Estimates, from a fitted model

# ML-estimated Debye temperature [K]; ML-estimated thermal conductivity [W/m·K]; ML-estimated Youngs modulus [GPa]; ML-estimated shear modulus [GPa]; ML-estimated average atomic volume [Å³/atom]
K3S6Sc | 258, 1.4, 34, 13, 25.9
Y0.8Hf0.2 | 226, 12, 67, 27, 30.6
Ni0.98Co0.02 | 471, 160, 220, 80, 10.93
AsFSrZn | 323, 2.3, 80, 34, 19.33
Pr(Bi3Ge)4 | 138, 5.2, 43, 16, 29.8
Ba2MoO4 | 372, 8, 150, 57, 15.47
CaMoO12Sb4 | 373, 2.2, 110, 46, 13.62
Rb2S4SnSr | 194, 1.0, 30, 12, 29.4
Ni2Sb2Sr | 233, 22, 71, 27, 20.9
Ba3NiO6Sn | 327, 1.4, 130, 48, 15.61
Ge5Sc6 | 388, 3.1, 140, 54, 19.41
Rh3B | 369, 20, 240, 90, 11.94
BiCu0.384Co0.016Te2 | 143, 0.9, 39, 15, 31.0
V0.97Te0.03 | 398, 20, 120, 49, 14.04
Ca0.5Sr0.5Pd3P | 225, 15, 120, 42, 17.19
Ta1.35Mn1.65 | 355, 9, 260, 110, 14.07